| crystal | space group | system | functional | remark | result |
|---|---|---|---|---|---|
| CsPtSi2 | Cmcm | (110) surface | ML-r2SCAN+rVV10 | - | work function 1.91 eV |
| Cs3(Mo2O2F10)(MoF6) | No. 2 | - | ML-DFT-HSE06 | - | predicted band gap 2.04 eV |
| CaLa2Se4 | No. 122 | - | ML-r2SCAN and r2SCAN+rVV10 | - | static permittivity 20.4 |
| AlAsP (31.25% P)/InAlAs (18.75% In) heterojunction (substrate: GaAs(110)) | - | - | ML-HSE06 with spin–orbit coupling | this method failed a lab check | electron barrier from the first layer into the second 0.08 eV |
| film of W3C on amorphous SiO2 | - | - | ML-DFT-r2SCAN | a learned potential made the glass; this method failed a lab check | effective work function 4.26 eV |
| ordered Mg0.25Zn0.75Se (102) surface | No. 121 | - | ML-DFT-r2SCAN | - | ionization energy 6.12 eV |
| Zr2Ga on AlAs(110) | - | - | ML-r2SCAN with HSE06 band edges | this method failed a lab check | electron barrier 0.61 eV |
| MnFeF5 (001) surface | No. 62 | from the bulk band edges | ML-DFT-HSE06 | - | ionization energy 7.67 eV |
| Sr3YbFe4Si2 | No. 47 | - | ML-r2SCAN+rVV10 | - | predicted band gap 0.00 eV |
| Cr8HfMo7F48 | No. 148 | - | ML-r2SCAN+U | without LO-TO splitting | top optical phonon 656 cm-1 |
| TlInF3 | I4/mmm | - | ML-PBE0 | - | predicted band gap 4.47 eV |
| a-SiO2/a-HfO2 interface with Sn–Ca oxide interlayer (cation ratio 75:25) | - | - | ML-DFT-r2SCAN | a learned potential made the glass; this method failed a lab check; the HfO2 is largely crystalline | threshold shift -0.253 V |
| CdCO2 | No. 166 | O interstitial | ML-r2SCAN with HSE06 band edges | further charges may be stable | transition level above valence band (+1/0) 0.37 eV |
| Cs6Mn5WF19 | No. 8 | - | ML-DFT-HSE06 | - | predicted band gap 2.74 eV |
| Eu3Ga16As5Ir4 (10-10) surface | No. 173 | - | ML-DFT-r2SCAN | - | surface energy 0.93 J/m2 |
| RbAlI2Br | No. 2 | - | ML-r2SCAN+rVV10 | - | energy of formation -1.26 eV/atom |